{"formula": "Ti5Ga11Ir12", "sg": "P-4n2, tetragonal", "xc": "ML-r²SCAN", "volume [Å³/atom]": 15.2}
{"formula": "Np3Mo6Os2Ru2", "sg": "R3m, rhombohedral", "xc": "ML-r²SCAN", "volume [Å³/atom]": 17.2}
{"formula": "Ca3Hg2MoO10", "sg": "Cmc21", "xc": "ML-r2SCAN+U", "volume [Å³/atom]": 14.6}
{"formula": "CsAuTe2", "sg": "C2/m, monoclinic", "xc": "ML-r2SCAN+rVV10", "volume [Å³/atom]": 37.7}
{"formula": "Na4MgWO6", "sg": "Fdd2, orthorhombic", "xc": "ML-r2SCAN+rVV10", "volume [Å³/atom]": 11.2}
{"formula": "SnAu3P", "sg": "Cmcm", "xc": "ML-r²SCAN", "volume [Å³/atom]": 20.8}
{"formula": "HfIrPtGa", "sg": "I-4m2, tetragonal", "xc": "ML-r²SCAN", "volume [Å³/atom]": 15.8}
{"formula": "Y2SiAl3", "sg": "Fmmm", "xc": "ML-r²SCAN", "volume [Å³/atom]": 21.0}